Formula & Space group & Functional & Result \\
\hline
Ta2HgGePSe5 & P21 & ML-r²SCAN & net magnetic moment 0.000 μB/atom \\
monoclinic HfTe$_3$(001) on top of α-Ti$_3$SiC$_2$(0001) & - & ML-r2SCAN+rVV10 & contact potential 0.08 eV \\